W(110) on MgCO3(10−14) (calcite structure) was studied in ML-r²SCAN+rVV10 with HSE06 band edges, where its electron Schottky barrier equals 2.5 eV.
amorphous Ga42Si15Se21Te22 was studied in an ML model of a learned potential, where its mass density ρ_m equals 4.6 g/cc.
Within ML-r²SCAN, TiTe2Pb2WO12 (P1) is found to have a hole effective mass m_p* of 2.1 m_0.
The (101) face of anhydrous zinc sulfate (ZnSO4) (I-4) (from the bulk band edges) was studied in ML-r²SCAN+rVV10, where its ionization energy equals 9.1 eV.
ordered Ti0.8Hf0.2N (Immm) was studied in ML-DFT-LDA, where its formation energy from the elements equals -2.1 eV atom⁻¹.
F-43m InP(110) on P42/mnm TaO2(100) was studied in ML-r²SCAN+rVV10 (remark: this method failed a lab check), where its work of separation W_sep equals 0.8 J/m².
Within ML-r²SCAN, the (21-30) surface of Mg2RuAg3 (P63/mmc) is found to have a workfunction of 4.0 eV.
N substituting for O in Zn2MoO4(TeO3) (P2_1) was studied in ML-HSE (remark: further charges may be stable), where its ε(-/0) − E_v equals 1.7 eV.
HfThZrO6 (C2) was studied in ML-HSE, where its estimated energy gap equals 6.0 eV.
Within ML-RPBE, a (110)-oriented Sr7Nb20Re2 surface (I4) is found to have a C adsorption energy (RPBE) of 1.2 eV.
The (100) face of thorium(IV) sulfide (ThS2) (Fm-3m) was studied in ML-r²SCAN+rVV10, where its ionization energy equals 6.3 eV.
Ni2ScHfO6 (P-3) was studied in ML-r²SCAN, from the Fermi surface, where its mean plasma frequency equals 1.3 eV.
Within ML-HSE, F substituting for S in TlGeS2 (Pnma) (remark: further charges may be stable) is found to have an ε(0/+) − E_v of 1.5 eV.
non-crystalline As–Sb–Te–Se (41 at.% As, 10 at.% Sb, 20 at.% Te and 29 at.% Se) was studied in ML-r²SCAN (remark: a learned potential made the glass), where its ε_s equals 19.
Within ML-r²SCAN, amorphous Ti69W17Al14 oxide (remark: a learned potential made the glass) is found to have an ε_s of 21.
Within ML-r²SCAN+rVV10, C20H20MnP2O8 (P-1) is found to have a B_0 of 19 GPa.
Al4GaSiC2 (P63/mmc) was studied in ML-r²SCAN, where its formation energy from the elements equals 0.0 eV atom⁻¹.
Within ML-r²SCAN+rVV10, CsBeSb (I4/mmm) is found to have an estimated energy gap of 1.1 eV.
Within ML-r²SCAN, TaCrAl (Amm2) is found to have an estimated energy gap of 0.0 eV.
the Au/Cd2SeTe (001) metal-semiconductor junction was studied in ML-r²SCAN, where its interface energy equals 0.6 J/m².
Sr3As2S6 (P2_1/c) was studied in ML-r²SCAN, where its optical dielectric constant calculated with r2SCAN equals 5.2.
a (110)-oriented C2H10F10Pd2U2 surface (C2/c) (from the bulk band edges) was studied in ML-r²SCAN+rVV10, where its ionization energy equals 5.4 eV.
Within ML-DD-RSH-CAM, the As vacancy in ZnAl2As2Te (Cc) (remark: further charges may be stable) is found to have an ε(0/+) − E_v of 1.2 eV.
a (201)-oriented NaCuS2 surface (Cccm) was studied in ML-r²SCAN, where its E_surf equals 0.3 J/m².